Output of a DFT surrogate for materials that may not exist (not calculations):

At the ML-r2SCAN with HSE06's shift level, Sn38Si36Ge26 glass (remark: a learned potential made the glass; this method failed a lab check) shows an estimated Tauc gap of 0.52 eV.

According to ML-r2SCAN meta-GGA, Sr3SbN (P63/mmc, No. 194) (remark: without LO-TO splitting) has a highest zone-center phonon of 505 cm⁻¹.

According to ML-r2SCAN+rVV10, Na5SiAs3 (P21/c, No. 14) (T/K = 300) has an isotopically pure lattice thermal conductivity of 0.85 W/(m K).

At the ML-r2SCAN, quasi-harmonic to first order level, Zn2SO4 (P3m1, No. 156) shows a mean linear thermal expansion at 300 K by r2SCAN of 8.5 10⁻⁶/K.

According to ML-r2SCAN+rVV10 with HSE06 band edges, a holmium-on-copper substitution in orthorhombic BaYCuTe3 (barium yttrium copper telluride) (Cmcm) (remark: further charges may be stable; 4f levels left out) has a transition level above valence band (+1/0) of 1.13 eV.

According to ML-r2SCAN+rVV10, a Pm-3m HoHg(110)/Fm-3m niobium nitride (100) junction (remark: this method failed a lab check) has a work of separation of 2.18 J/m².

At the ML-r2SCAN with HSE06 band edges level, Ge on Fe's site in TlFeGeS3 (P21/m) (in the growth that favours it most) (remark: further charges may be stable) shows a formation energy with Fermi level in mid gap of 0.59 eV.

According to ML-r2SCAN+rVV10, the point defect V(Sc)^{×} in Sc2SSe2 (Immm, No. 71) (Sc-rich regime) has a formation energy of 7.68 eV.

At the ML-r2SCAN+rVV10 level, SrO-SiO2-MgO glass (43 mol% SiO2 and 12 mol% MgO, balance SrO) (remark: a learned potential made the glass) shows a density of 3.59 g/cm³.

At the ML-r2SCAN+rVV10 with HSE06 band edges level, an I4/mmm Ca4As2O(101)/Ia-3d gadolinium gallium garnet (110) heterostructure (remark: 4f levels left out) shows a valence offset (film less substrate) of 3.37 eV.

According to ML-DD-RSH-CAM, the point defect V(P) in ZnP4 (P21/c, No. 14) (remark: further charges may be stable) has a transition level above valence band (0/-1) of 0.24 eV.

At the ML-r2SCAN on a learned potential's paths level, Cu migration by the vacancy mechanism in WCu7 (Fm-3m) (path: the easiest) shows a migration barrier of 0.73 eV.

According to ML-r2SCAN meta-GGA, the (010) surface of TeO3 (Pnma) has an ionization energy of 8.72 eV.

According to ML-DFT-LDA, the (01-12) surface of Li2Pt2Au (R-3m, No. 166) has a work function of 4.26 eV.

At the ML-HSE06 + SOC level, the In0.5Ga0.5As/In0.5625Al0.4375As heterojunction on In0.25Al0.75As(001) (remark: this method failed a lab check) shows an electron barrier from the first layer into the second of 0.40 eV.

At the ML-r2SCAN+rVV10 level, Rb6Ag3Ta2SbTe8O4 (Fddd, No. 70) shows a bulk modulus of 19.5 GPa.